Estimates, from a fitted model

Columns: ML-estimated bandgap [electron volts]; ML-estimated enthalpy of formation from the elements [eV/atom]; ML-estimated highest phonon frequency ω_max [wavenumbers]
B<sub>0.6</sub>Al<sub>0.4</sub>N: 5.97, -1.36, 1103
NaSr2Ag3Se5: 1.31, -1.08, 216
Pr2As2ClO9: 4.97, -2.43, 923
LaFeAs<sub>0.8</sub>P<sub>0.2</sub>O: 0.36, -2.01, 486
Cs<sub>4</sub>Cd<sub>0.1</sub>Hg<sub>0.9</sub>Se<sub>4</sub>HO<sub>0.5</sub>: 1.80, -0.98, 1001
Cs2AgBiBr2.08I3.92: 2.03, -1.07, 163
ZnSmKS<sub>3</sub>: 3.15, -1.75, 330
MgCa<sub>2</sub>O<sub>3</sub>: 6.83, -3.21, 500